Surrogate-model predictions

| Formula | Symmetry | Case | Functional | Migration barrier [eV] |
|---|---|---|---|---|
| BN | P63/mmc | Au migration by the interstitial mechanism, hexagonal, charge 0 | surrogate r²SCAN | 0.2 |
| ZnTe | F-43m | Si migration by the vacancy mechanism, zinc-blende, on Zn's site, paired with a vacancy of Zn, charge -2 | ML-r²SCAN | 1.64 |
| fluorite-type calcium fluoride | No. 225 | interstitial Ta (Ta_{i}) diffusion, q=+5 | ML-estimated r²SCAN | 3.51 |
| gallium arsenide (GaAs) | - | interstitial W (W_{i}) diffusion, q=0 | estimated r²SCAN | 1.38 |
| θ-alumina | No. 12 | interstitial F (F_{i}) diffusion, q=+1 | ML-estimated HSE | 1.88 |
| monoclinic hafnium oxide | No. 14 | migration of the C_{O}–V_{O} pair, q=-2 | estimated HSE | 3.38 |
| gallium nitride (GaN) | - | interstitial Ge (Ge_{i}) diffusion, q=0 | ML-r²SCAN | 1.08 |
| cadmium telluride (CdTe) | - | interstitial Pd (Pd_{i}) diffusion, q=0 | estimated r²SCAN | 0.47 |
| ZrO2 | P42/nmc | Nb migration by the interstitial mechanism, tetragonal, charge +2 | estimated HSE | 2.02 |
| rutile germanium dioxide | No. 136 | interstitial In (In_{i}) diffusion, q=+3 | ML-estimated r²SCAN | 0.64 |
| bulk 2H-tungsten diselenide | No. 194 | interstitial Sb (Sb_{i}) diffusion, q=+3 | estimated r²SCAN | 1.5 |
| aluminum arsenide (AlAs) | - | migration of the B_{Al}–V_{Al} pair, q=-3 | ML-r²SCAN | 2.04 |
| hexagonal lanthanum oxide | No. 164 | migration of the P_{O}–V_{O} pair, q=-1 | estimated r²SCAN | 2.61 |
| C | Fd-3m | Pd migration by the interstitial mechanism, diamond-cubic, charge +2 | estimated r²SCAN | 2.14 |
| HfSiO4 | I41/amd | As migration by the vacancy mechanism, zircon-type, on O's site, paired with a vacancy of O, charge +1 | ML-estimated r²SCAN | 2.85 |
| 3C-silicon carbide | No. 216 | migration of the Ta_{C}–V_{C} pair, q=+2 | estimated r²SCAN | 6.09 |